Compound, Symmetry, Theory, ρλ figure of merit along the worst transport axis [×10⁻¹⁶ Ω m²]
Al5Sn2O12, "C2/m, no. 12", ML-r2SCAN, 198
SbY5Ti4, "P4/mmm, no. 123", ML-r2SCAN, 94
Sr2Ag2Zn3, C2/m, ML-r2SCAN, 25.8
La2Pd4GaZn3, "P-4m2, no. 115", ML-r2SCAN, 25.0
Ir3Ge2Te, "P21/c, no. 14", ML-r2SCAN, 42.0
Y6Fe22NiGe12, P4/mmm, ML-r2SCAN, 54
Ag2CuLa3, "P-3m1, no. 164", ML-r2SCAN, 14.8
AlIn3CuO8, I41md, ML-r2SCAN, 232
Bi2AlS4, "Imma, no. 74", ML-r2SCAN, 46.6
Th2Co6Ni9IrRh2, "Cm, no. 8", ML-r2SCAN, 22.7
GdNiIn2, Cmcm, ML-r2SCAN, 23.6
LaAgIn, "P-62m, no. 189", ML-r2SCAN, 42.8
Y2Ge5P, "Pbam, no. 55", ML-r2SCAN, 24.7
LaCrFe2C, "P4/mmm, no. 123", ML-r2SCAN, 39.3
Hf2Sc8InPd4Pt9, "I4/m, no. 87", ML-r2SCAN, 28.1
P5NiIr6, Immm, ML-r2SCAN, 31.8